Machine-learning estimates for possibly hypothetical materials (not calculations):

Within ML-r2SCAN+rVV10 with HSE06 band edges, Fm-3m SnTe(111) on R-3m Bi2Te2Se(0001) is found to have a valence band step from Bi2Te2Se to SnTe of 1.21 eV.